Machine-learning estimates, not calculations

ML-r²SCAN run on wurtzite GaN, Sᵢ diffusion, q=+2 finished: migration barrier = 1.3 eV
estimated r²SCAN run on monoclinic HfO₂, v_Hf-mediated B_Hf diffusion, q=-5 finished: migration barrier = 2.31 eV
estimated r²SCAN run on diamond-cubic Ge, v_Ge-mediated P_Ge diffusion, q=+1 finished: migration barrier = 1.46 eV
estimated r²SCAN run on 3C-SiC, v_Si-mediated Ti_Si diffusion, q=-2 finished: migration barrier = 3.97 eV
ML-r²SCAN run on zinc blende CdTe, Hfᵢ diffusion, q=+2 finished: migration barrier = 1.3 eV